Estimated by a model fitted to DFT

{"compound": "alpha-Al2O3", "space_group": "R-3c, No. 167", "system": "Fe_{Al}-S_{O} associate", "method": "estimated HSE", "binding energy for E_F at the CBM (isolated defects minus complex) [eV]": 0.67}